Surrogate-model predictions for known or invented materials (not first-principles results)

formula, symmetry, method, remark, result
PaBr3, P63/mcm, ML-PBEsol + spin-orbit coupling, -, room-temperature resistivity 148 micro-ohm cm
a-In0.22Ge0.12Se0.66, -, ML-r2SCAN+rVV10, a learned potential made the glass, Young's modulus (Y) 24.4 GPa